formula, method, remark, effective work function [eV]
ZrO₂ covered by AuMo, ML-r2SCAN meta-GGA, a learned potential made the glass; this method failed a lab check, 4.36
HfO₂ covered by crystalline Ti₃Hf, ML-r2SCAN meta-GGA, a learned potential made the glass; this method failed a lab check, 3.59
Al₂O₃ covered by Os₃Ir, ML-r2SCAN meta-GGA, a learned potential made the glass; this method failed a lab check, 4.70
HfSiO₄ covered by W₃Pt, ML-r2SCAN meta-GGA, a learned potential made the glass; this method failed a lab check, 4.46
crystalline Os3Tc on amorphous ZrO2 with 2 O/nm² between them, ML-r2SCAN meta-GGA, a learned potential made the glass; this method failed a lab check, 4.63
SiO₂ covered by Cr₃Zr, ML-r2SCAN meta-GGA, a learned potential made the glass; this method failed a lab check, 3.73
"HfSiO₄ covered by PtY, with 4.5 interfacial O atoms per nm²", ML-r2SCAN meta-GGA, a learned potential made the glass; this method failed a lab check, 4.02
Al₂O₃ covered by PdTi, ML-r2SCAN meta-GGA, a learned potential made the glass; this method failed a lab check, 4.01
Al₂O₃ covered by Hf₃Nb, ML-r2SCAN meta-GGA, a learned potential made the glass; this method failed a lab check, 3.68
W3Os on amorphous HfO2, ML-r2SCAN meta-GGA, a learned potential made the glass; this method failed a lab check, 3.97
ZrO₂ covered by La₃Mg, ML-r2SCAN meta-GGA, a learned potential made the glass; this method failed a lab check, 3.57
ZrO₂ covered by RhHf, ML-r2SCAN meta-GGA, a learned potential made the glass; this method failed a lab check, 3.82
Al₂O₃ covered by Cu₃Be, ML-r2SCAN meta-GGA, a learned potential made the glass; this method failed a lab check, 4.07
Ti3Al on amorphous ZrO2, ML-r2SCAN meta-GGA, a learned potential made the glass; this method failed a lab check, 3.76
HfO₂ covered by CrV, ML-r2SCAN meta-GGA, a learned potential made the glass; this method failed a lab check, 3.81
HfSiO₄ covered by crystalline TiLaC₂, ML-r2SCAN meta-GGA, a learned potential made the glass; this method failed a lab check, 3.76